ML estimates for possibly hypothetical materials (not simulated directly).

KGdP4O12 (No. 166), calculated at 300 K; ML-r²SCAN; lattice thermal conductivity κl in the absence of isotopic disorder: 1.11 W/m·K
Ca2ScAlS5 (No. 36), calculated at 300 K; ML-r²SCAN; lattice thermal conductivity κl in the absence of isotopic disorder: 2.06 W/m·K